amorphous Al68Si15Sc10Ba7 oxide was studied in ML-r²SCAN with HSE06's shift (remark: a learned potential made the glass; this method failed a lab check), where its predicted Tauc gap equals 6.1 eV.

glassy SnAsSe (atomic ratio Sn:As:Se = 32:30:38) was studied in ML-r²SCAN+rVV10 (remark: a learned potential made the glass), where its formation energy relative to the pure elements equals -0.1 eV/atom.

BaHf0.75Ge0.25O3/Ba0.5Ca0.5HfO3 on BaSnO3(001) was studied in an ML model of a dielectric-dependent hybrid + SOC (remark: this method failed a lab check), where its valence-band edge of BaHf$_{0.75}$Ge$_{0.25}$O$_{3}$ above that of Ba$_{0.5}$Ca$_{0.5}$HfO$_{3}$ equals 0.2 eV.

Sr1 Te2 (space group #113) was studied in ML-r²SCAN+U+rVV10, where its predicted electronic band gap equals 0.8 eV.

glassy Si–Al–La–Y–O–N (23 at.% Si, 11.3 at.% Al, 3.1 at.% La, 1.6 at.% Y, 43.3 at.% O and 17.7 at.% N) was studied in ML-DFT-HSE06 (remark: a learned potential made the glass), where its predicted E$_{g}$ including tail states equals 4.5 eV.

Ti3 Zn1 Zr1 (space group #2) was studied in ML-DFT-r2SCAN, where its ΔH$_{f}$ equals 0.0 eV/atom.

monoclinic LaNbO$_{4}$ (110) covered by monoclinic MgV$_{2}$O$_{6}$ (001), coincidence cell 3 was studied in ML-r²SCAN+rVV10 with HSE06 band edges, where its valence-band edge of MgV$_{2}$O$_{6}$ above that of LaNbO$_{4}$ equals -0.5 eV.

Within ML-r²SCAN+rVV10 with HSE06 band edges, F-43m NbRuSb(100) on F-43m NbRuSb(110) is found to have a valence-band edge of the film above that of the substrate of -0.2 eV.

Within ML-r²SCAN+rVV10, the Sb (0001)/Ga-terminated Ti$_{2}$GaC (0001) interface (remark: this method failed a lab check) is found to have a work of interfacial separation per unit area of 0.8 J/m^2.

Within ML-HSE06 + SOC, a Zn$_{x}$Cd$_{1-x}$Se (x = 0.8125)/Si$_{1-x}$Ge$_{x}$ (x = 0.34375) heterostructure, pseudomorphic on Ge(110) (remark: this method failed a lab check) is found to have a conduction-band edge of Si$_{0.65625}$Ge$_{0.34375}$ above that of Zn$_{0.8125}$Cd$_{0.1875}$Se of -0.1 eV.

amorphous La43Si39Ta18 oxide was studied in an ML model of a learned potential, where its density ρ equals 5.3 g cm⁻³.

The (01-18) surface plane of La1 Sb2 Y1 (space group #166) was studied in ML-r²SCAN+rVV10, where its electron work function equals 4.0 eV.

Within ML-r²SCAN+U, Cu2 Ni1 Np1 O6 (space group #14) is found to have a m$_{h}$* of 6 m_e.

Within ML-r²SCAN+rVV10, monolayer BiOBr on Pd(111) is found to have an unrelaxed separation energy per unit area of 0.6 J/m^2.

Within ML-r²SCAN+rVV10 with HSE06 band edges, orthorhombic Ni$_{2}$Si (001)/tetragonal Ga$_{2}$AsP (100) [zincblende (110)] (remark: this method failed a lab check) is found to have an E$_{c}$ − E$_{F}$ at the interface of 1.1 eV.

Within an ML model of a learned potential, glassy GaMgSeS (atomic ratio Ga:Mg:Se:S = 48:8:33:11) is found to have a density ρ of 4.3 g cm⁻³.